# A fitted model's guesses

| compound | space group | method | maximum thickness-shear-mode (TSM) coupling coefficient k² [%] |
|---|---|---|---|
| BaGa2GeSe6 | P1 | ML-r²SCAN | 7.1 |
| LuMg$_4$Nb$_2$InO$_{12}$ | P31m | ML-r²SCAN | 4.7 |
| Mo$_2$Te$_3$S | P3m1 | ML-r2SCAN+rVV10 and r2SCAN | 0.4 |
| calcium hydroxychloride | P6$_3$mc | ML-r²SCAN | 12.2 |
| Ag4ZnSi2S7 | Cc | ML-r²SCAN | 6.0 |
| Si$_{10}$C$_9$ | C222 | ML-r²SCAN | 0.0 |
| AgInY$_4$Se$_8$ | F$\bar{4}$3m | ML-r2SCAN and HSE06 | 0.5 |
| InAl$_3$C$_4$ | P6$_3$mc | ML-r2SCAN+rVV10 and r2SCAN | 0.3 |
| LaZnBS$_4$ | Cc | ML-r²SCAN | 4.6 |
| BeGeMoO6 | #102 | ML-r2SCAN and HSE06 | 1.8 |
| NiAl$_{32}$Sb$_{32}$ | P$\bar{4}$3m | ML-r²SCAN | 0.3 |
| GaSc$_2$(PO$_4$)$_3$ | C2 | ML-r²SCAN | 1.2 |
| Li$_2$Ga$_4$Fe$_2$SiSe$_{11}$ | Cc | ML-r²SCAN | 0.3 |
| CdZnS$_2$ | Cm | ML-r²SCAN | 2.4 |
| Ge$_3$(AsO$_4$)F$_3$ | P1 | ML-r²SCAN | 19.1 |
| Ag2MgSiTe2Se2 | C2, monoclinic | ML-r²SCAN | 2.4 |